{"formula": "amorphous Y0.55Al0.45O1.5", "xc": "ML-r2SCAN+rVV10", "remark": "a learned potential made the glass", "Young's modulus of elasticity [GPa]": 120}
{"formula": "amorphous aluminum silicon zirconium oxynitride (Si/(Al+Si+Zr) = 0.43, Zr/(Al+Si+Zr) = 0.1, N/(N+O) = 0.4)", "xc": "ML-r2SCAN+rVV10", "remark": "a learned potential made the glass", "Young's modulus of elasticity [GPa]": 164}
{"formula": "amorphous hafnium silicon aluminum oxynitride (Si/(Hf+Si+Al) = 0.23, Al/(Hf+Si+Al) = 0.06, N/(N+O) = 0.39)", "xc": "ML-r2SCAN+rVV10", "remark": "a learned potential made the glass", "Young's modulus of elasticity [GPa]": 155}
{"formula": "amorphous Fe0.53Si0.15B0.32", "xc": "ML-r²SCAN", "remark": "a learned potential made the glass; the modulus is about 15% above a fully relaxed glass's", "Young's modulus of elasticity [GPa]": 211}
{"formula": "amorphous Zr0.49Al0.38Si0.13O1.81", "xc": "ML-r2SCAN+rVV10", "remark": "a learned potential made the glass", "Young's modulus of elasticity [GPa]": 132}
{"formula": "amorphous B62Sc38 oxide", "xc": "ML-r2SCAN+rVV10", "remark": "a learned potential made the glass", "Young's modulus of elasticity [GPa]": 79}
{"formula": "amorphous B52Ta21Nb27", "xc": "ML-r²SCAN", "remark": "a learned potential made the glass; the modulus is about 15% above a fully relaxed glass's", "Young's modulus of elasticity [GPa]": 269}
{"formula": "amorphous Al0.5Si0.39Nb0.11O1.81", "xc": "ML-r2SCAN+rVV10", "remark": "a learned potential made the glass", "Young's modulus of elasticity [GPa]": 94}